# Surrogate-model predictions for possibly hypothetical materials (not first-principles results)

Zn<sub>4</sub>Sr<sub>3</sub>As<sub>2</sub> in P6/mmm
functional: ML-r²SCAN
root-mean-square Fermi velocity: 5.4 ×10⁵ m/s

SnGa<sub>3</sub>In<sub>2</sub> in Cmcm
functional: ML-r²SCAN
root-mean-square Fermi velocity: 11 ×10⁵ m/s

Rh<sub>5</sub>MgSi<sub>2</sub> in I4/mmm
functional: ML-r²SCAN
root-mean-square Fermi velocity: 3.8 ×10⁵ m/s

ZrPt5Al in C2/m
functional: ML-r²SCAN
root-mean-square Fermi velocity: 5.1 ×10⁵ m/s

Ga<sub>8</sub>Nb<sub>2</sub>ScZr in P-1
functional: ML-r²SCAN
root-mean-square Fermi velocity: 4.7 ×10⁵ m/s

Co<sub>2</sub>ScP<sub>2</sub> in P-3m1
functional: ML-r²SCAN
root-mean-square Fermi velocity: 4.2 ×10⁵ m/s

Cu<sub>5</sub>Ca<sub>2</sub>Si<sub>3</sub> in Ibam
functional: ML-r²SCAN
root-mean-square Fermi velocity: 4.9 ×10⁵ m/s

Cu<sub>2</sub>ZrLa<sub>2</sub>P<sub>2</sub> in Amm2
functional: ML-r²SCAN
root-mean-square Fermi velocity: 3.0 ×10⁵ m/s